Estimated by a model fitted to DFT

According to ML-r2SCAN+rVV10, LaCuOS(101)/CaGa₂As₂(10-14) has a work of separation of 1.29 J/m².
At the ML-r2SCAN+rVV10 level, Fe₄N(111)/Cs₂O(0001) (remark: this method failed a lab check: work of separation) shows a work of separation of 0.54 J/m².
According to ML-r2SCAN+rVV10, Mo₂C(101)/BiPO₄(0001) (remark: this method failed a lab check: work of separation) has a work of separation of 2.06 J/m².
According to ML-r2SCAN+rVV10, HfMo₂(110)/CdTe(110) (remark: this method failed a lab check: work of separation) has a work of separation of 2.19 J/m².
According to ML-r2SCAN+rVV10, Sr₂NBr(10-14)/SiO₂(100) [P4₁2₁2] has a work of separation of 2.18 J/m².
According to ML-r2SCAN+rVV10, Ta(110) on B-ended YB2(0001) (aluminium diboride structure) (remark: this method has passed no lab check, and failed one on pairs that react) has a work of separation of 6.91 J/m².
According to ML-r2SCAN+rVV10, I4/mmm Ba3In2O6(001) on Fm-3m NiO(100) has a work of separation of 1.19 J/m².
At the ML-r2SCAN+rVV10 level, PrCd(111)/V₃Sb(110) shows a work of separation of 3.25 J/m².
According to ML-r2SCAN+rVV10, I4/m Hf5Te4(110) on I4/mmm Tb2O2Te(102) (remark: this method failed a lab check: work of separation) has a work of separation of 1.14 J/m².
At the ML-r2SCAN+rVV10 level, Al₂O₃(01−12) (corundum type) covered by Rh(111) (remark: this method failed a lab check: a work of adhesion's change between two substrates) shows a work of separation of 1.58 J/m².
According to ML-r2SCAN+rVV10, BaPbO₃(100)/ScBO₃(10-11) has a work of separation of 1.15 J/m².
According to ML-r2SCAN+rVV10, Pbam Ca2SnO4(010) on R-3 CaSnO3(0001) has a work of separation of 1.15 J/m².
According to ML-r2SCAN+rVV10, ε-GaSe(0001)/Na₃P(0001) has a work of separation of 0.31 J/m².
At the ML-r2SCAN+rVV10 level, I4/mmm Gd2BiO2(001) on P4/nmm CaHI(001) (remark: this method failed a lab check: work of separation) shows a work of separation of 0.78 J/m².
At the ML-r2SCAN+rVV10 level, LaSn₃(110)/LaTe(100) shows a work of separation of 1.1 J/m².
According to ML-r2SCAN+rVV10, TiB(101)/Bi(0001) has a work of separation of 2.23 J/m².
At the ML-r2SCAN+rVV10 level, HoAuSn(110)/KMgH₃(110) shows a work of separation of 1.37 J/m².
According to ML-r2SCAN+rVV10, B-terminated aluminium diboride-type YB₂(0001) covered by Au(001) (remark: this method has passed no lab check, and failed one on pairs that react) has a work of separation of 3.32 J/m².
According to ML-r2SCAN+rVV10, Pa(110)/PtSn(10-10) has a work of separation of 3.08 J/m².
At the ML-r2SCAN+rVV10 level, F-43m GaN(111)A on 6H SiC(0001)A shows a work of separation of 3.9 J/m².
At the ML-r2SCAN+rVV10 level, FeCo(110)/Zr₂Si(101) shows a work of separation of 3.52 J/m².
According to ML-r2SCAN+rVV10, Hf₂Te(100)/TiAl(101) has a work of separation of 2.32 J/m².
At the ML-r2SCAN+rVV10 level, ScAl₃(110)/Li₂S(110) (remark: this method failed a lab check: work of separation) shows a work of separation of 1.3 J/m².
At the ML-r2SCAN+rVV10 level, NdCd(110)/VNi₃(101) shows a work of separation of 3.52 J/m².